Q: What does ML-r2SCAN+rVV10 with HSE06 band edges give for a CuPd(110)/Bi$_2$O$_3$(010) stack?
A: The n-type Schottky barrier height is 1.48 eV.

Task: estimate the ML-r2SCAN+rVV10 with HSE06 band edges result for a Ni(111)/SnO$_2$(100) stack.
Answer: n-type Schottky barrier height -0.15 eV

Task: estimate the ML-r2SCAN+rVV10 with HSE06 band edges result for a Re(0001)/Sc$_2$O$_3$(110) stack.
Answer: n-type Schottky barrier height 2.08 eV

Q: What does ML-r2SCAN+rVV10 with HSE06 band edges give for Pb(001) on Sr-ended SrZrO3(101) (orthorhombic perovskite structure)?
A: The n-type Schottky barrier height is 2.13 eV.

Q: What does ML-r2SCAN+rVV10 with HSE06 band edges give for a TiAl(101)/MgAl$_2$O$_4$(001) stack?
A: The n-type Schottky barrier height is 2.66 eV.

Q: What does ML-r2SCAN+rVV10 with HSE06 band edges give for a V(110)/AlN(10$\bar{1}$0) stack?
A: The n-type Schottky barrier height is 2.60 eV.

Q: What does ML-r2SCAN+rVV10 with HSE06 band edges give for a CuAu(101)/BaO(110) stack?
A: The n-type Schottky barrier height is 1.22 eV.

Q: What does ML-r2SCAN+rVV10 with HSE06 band edges give for a Zn(0001)/NaTaO$_3$(120) stack?
A: The n-type Schottky barrier height is -0.02 eV.

Q: What does ML-r2SCAN+rVV10 with HSE06 band edges give for Ga(010) on ZrO2-ended BaZrO3(001) (cubic perovskite structure)?
A: The n-type Schottky barrier height is 1.49 eV.

Task: estimate the ML-r2SCAN+rVV10 with HSE06 band edges result for a W(110)/LiF(110) stack.
Answer: n-type Schottky barrier height 5.45 eV

Task: estimate the ML-r2SCAN+rVV10 with HSE06 band edges result for a Pt$_3$Sn(111)/LiYF$_4$(101) stack.
Answer: n-type Schottky barrier height 4.72 eV

Q: What does ML-r2SCAN+rVV10 with HSE06 band edges give for a Tl(0001)/baddeleyite-structured HfO$_2$(001) stack?
A: The n-type Schottky barrier height is 1.36 eV.

Task: estimate the ML-r2SCAN+rVV10 with HSE06 band edges result for a Tl(0001)/NaCl(110) stack.
Answer: n-type Schottky barrier height 2.44 eV

Task: estimate the ML-r2SCAN+rVV10 with HSE06 band edges result for a Rh(001)/LaGaO$_3$(120) stack.
Answer: n-type Schottky barrier height 2.74 eV

Task: estimate the ML-r2SCAN+rVV10 with HSE06 band edges result for a Pt$_3$Sn(111)/BeO(10$\bar{1}$0) stack.
Answer: n-type Schottky barrier height 5.75 eV

Q: What does ML-r2SCAN+rVV10 with HSE06 band edges give for Cd(0001) on K-ended KMgF3(001) (cubic perovskite structure)?
A: The n-type Schottky barrier height is 4.78 eV.

Q: What does ML-r2SCAN+rVV10 with HSE06 band edges give for Au(111) on CeO2(110) (fluorite structure)?
A: The n-type Schottky barrier height is 1.52 eV.

Task: estimate the ML-r2SCAN+rVV10 with HSE06 band edges result for a Pt$_3$Sn(111)/YF$_3$(001) stack.
Answer: n-type Schottky barrier height 4.96 eV

Q: What does ML-r2SCAN+rVV10 with HSE06 band edges give for Re(0001) on Ca-ended CaSnO3(010) (orthorhombic perovskite structure)?
A: The n-type Schottky barrier height is 0.36 eV.

Task: estimate the ML-r2SCAN+rVV10 with HSE06 band edges result for a TiN(001)/LaGaO$_3$(120) stack.
Answer: n-type Schottky barrier height 1.42 eV

Task: estimate the ML-r2SCAN+rVV10 with HSE06 band edges result for a Cu(111)/tetragonal zirconia-structured ZrO$_2$(101) stack.
Answer: n-type Schottky barrier height 1.67 eV

Q: What does ML-r2SCAN+rVV10 with HSE06 band edges give for a Ni(001)/SnO$_2$(101) stack?
A: The n-type Schottky barrier height is 0.01 eV.

Q: What does ML-r2SCAN+rVV10 with HSE06 band edges give for an Ag(111)/Ta$_3$N$_5$(011) stack?
A: The n-type Schottky barrier height is 0.03 eV.

Task: estimate the ML-r2SCAN+rVV10 with HSE06 band edges result for Ni(001) on BaO-ended BaSnO3(001) (cubic perovskite structure).
Answer: n-type Schottky barrier height -0.28 eV

Q: What does ML-r2SCAN+rVV10 with HSE06 band edges give for a Mo(110)/β-silicon nitride-structured Si$_3$N$_4$(10$\bar{1}$0) stack?
A: The n-type Schottky barrier height is 3.24 eV.

Q: What does ML-r2SCAN+rVV10 with HSE06 band edges give for a Pd(001)/baddeleyite-structured HfO$_2$(001) stack?
A: The n-type Schottky barrier height is 2.27 eV.

Q: What does ML-r2SCAN+rVV10 with HSE06 band edges give for a Sn(100)/α-silicon nitride-structured Si$_3$N$_4$(0001) stack?
A: The n-type Schottky barrier height is 4.04 eV.

Task: estimate the ML-r2SCAN+rVV10 with HSE06 band edges result for a Hf(0001)/BaO-terminated BaTiO$_3$(001) stack.
Answer: n-type Schottky barrier height 0.02 eV

Q: What does ML-r2SCAN+rVV10 with HSE06 band edges give for Cu(001) on LiTaO3(10−10) (lithium niobate structure)?
A: The n-type Schottky barrier height is 1.31 eV.

Task: estimate the ML-r2SCAN+rVV10 with HSE06 band edges result for a Mo(110)/Ti-terminated PbTiO$_3$(100) stack.
Answer: n-type Schottky barrier height 0.39 eV

Task: estimate the ML-r2SCAN+rVV10 with HSE06 band edges result for a CoAl(110)/YF$_3$(010) stack.
Answer: n-type Schottky barrier height 3.68 eV

Q: What does ML-r2SCAN+rVV10 with HSE06 band edges give for Ag(001) on BaO(110) (rock salt structure)?
A: The n-type Schottky barrier height is 1.16 eV.